- Te44Se33P15Zr8 glass: ML-r2SCAN+rVV10 (remark: a learned potential made the glass) density 4.9 g/cm3